ML-DFT (r2SCAN) gives HfV in Pm an E_f of 0.04 eV/atom.
ML-DFT (r2SCAN) predicts that Dy2O2Se in P-3m1 (remark: without LO-TO splitting) has a maximum zone-center phonon frequency (no LO-TO splitting) of 455 cm-1.
ML-r2SCAN with HSE06 band edges predicts that a carbon-on-oxygen substitution (C_{O}) in tetragonal strontium tungstate (SrWO₄) in P4/nbm, #125 (remark: further charges may be stable) has a (+/0) defect level above the top of the valence band of 2.99 eV.
ML-HSE06 + SOC predicts that the Ga₀.₁₈₇₅In₀.₈₁₂₅As/Al₀.₈₁₂₅In₀.₁₈₇₅P heterojunction, pseudomorphic on GaAs(001) (remark: this method failed a lab check) has a ΔE_v (In₀.₈₁₂₅Ga₀.₁₈₇₅As relative to In₀.₁₈₇₅Al₀.₈₁₂₅P) of 1.10 eV.
ML-r2SCAN+rVV10 predicts that a-Si₀.₈₂Ge₀.₁₄B₀.₀₄O₁.₉₈ (remark: a learned potential made the glass) has an E_form of -2.77 eV/atom.
ML-DFT (r2SCAN) gives the (0 0 1) surface plane of orthorhombic AlO(NO₃) in Cmme, #67 a surface energy per unit area of 0.27 J m-2.
ML-r2SCAN+rVV10 with HSE06 band edges gives CrSi₂ (101̄0)/SnSe (010) (Cmcm) a ΔE_v (CrSi₂ relative to SnSe) of 0.11 eV.
ML-DFT (r2SCAN) predicts that the (10-2) surface of Ta6Ti3Mo in P21/m has a surface energy per unit area of 2.45 J m-2.
ML-DFT (r2SCAN) predicts that the (01-12) surface of EuMg(CO3)2 in R-3 has an IP of 3.02 eV.
ML-DFT (r2SCAN) gives tetragonal BaBeSbF in P4/nmm, #129 a m_h* of 0.42 m_e.
ML-r2SCAN with HSE06 band edges gives an interstitial hydrogen atom (Hᵢ) in monoclinic CuInSeS in Cc, #9 (remark: further charges may be stable) a (+/0) defect level above the top of the valence band of 0.98 eV.
ML-DFT (r2SCAN) gives rhombohedral Zn₇Ga₆ in R3̄m, #166 a ħω_p of 7.81 eV.
ML-r2SCAN+rVV10 predicts that tetragonal Pd₂Se in P4/nmm, #129 has an estimated band gap of 0.00 eV.
ML-HSE06 + SOC predicts that the Ga₀.₆₈₇₅Al₀.₃₁₂₅N/Mg₀.₃₁₂₅Cd₀.₁₂₅Zn₀.₅₆₂₅O heterojunction, pseudomorphic on Al₀.₉₃₇₅Ga₀.₀₆₂₅N(101̄0) (remark: this method failed a lab check) has a ΔE_v (Al₀.₃₁₂₅Ga₀.₆₈₇₅N relative to Mg₀.₃₁₂₅Cd₀.₁₂₅Zn₀.₅₆₂₅O) of -0.10 eV.
ML-DFT (r2SCAN) gives a-Sr₀.₃₁Mg₀.₂₈Al₀.₂₇Si₀.₁₄O₁.₂₇₅ (remark: a learned potential made the glass) an E_form of -3.09 eV/atom.
ML-DFT (r2SCAN) predicts that monoclinic MgCdCa₂Se₄ in Pc, #7 has an E_f of -1.59 eV/atom.